As33Al67 amorphous alloy by ML-r²SCAN+rVV10 (remark: a learned potential made the glass) -> formation energy -0.23 eV/atom